Estimates, from a fitted model

For each compound: ML-estimated C_13 [gigapascals]; ML-estimated enthalpy of formation from the elements [eV/atom]; ML-estimated maximum zone-centre phonon frequency [cm⁻¹]; ML-estimated Young modulus [GPa]; ML-estimated atomic volume Ω [Å³]
Ta5B2N: 180, -0.82, 700, 439, 12.63
Mo5GeB2: 190, -0.36, 550, 361, 12.71
AlO: 66, -2.82, 710, 171, 12.22
P1.99Te0.01O5: 24, -2.23, 1400, 66, 12.54
zinc manganese oxide (Zn0.3Mn2.7O4): 110, -2.02, 670, 149, 10.67
YCo2Si0.2Ge1.8: 90, -0.62, 340, 192, 15.76
Ir2TbB2C: 170, -0.59, 1200, 203, 12.47
GeO3 (P63/mmc, hexagonal): 17, -1.08, 1000, 68, 14.34